Estimates, from a fitted model

Columns: ML-estimated formation enthalpy [eV/atom]; ML-estimated volume per atom [Å³]; ML-estimated Debye temperature [K]; ML-estimated thermal conductivity [W/(m K)]; ML-estimated coefficient of linear thermal expansion [10⁻⁶/K]
GdCo0.95Cu0.05O2.968 -2.59 10.63 440 5.1 9.9
GaF2 -2.61 14.53 270 3.68 18.7
Ti7N3 (P6322) -1.27 12.92 570 20.5 7.7
CeBrO -3.29 21.3 250 2.46 16.5
Ta5Se4 -0.67 19.17 250 4.67 10.5
Ce4Eu6S15 -2.28 23.2 270 1.48 13.0
Fe(IO3)2 (P21) -0.69 14.68 260 2.18 17.3
TiO3 -2.49 10.99 530 4.91 13.0
Cl3RbZn -1.84 28.2 170 0.72 31.0
Mn3Zn3WO9 -2.02 11.36 410 2.18 10.1
CeIn -0.58 29.7 180 6.4 13.8
NaBrCl6 -0.59 27.6 150 0.78 42.2
Lu2CO5 -3.10 11.78 380 3.12 8.9
SmYTa6O18 -3.31 12.38 400 1.92 5.4
KGaPt2Br4Cl4 -0.99 28.9 130 0.69 27.0
TlNF4 -1.11 16.68 130 0.70 36.0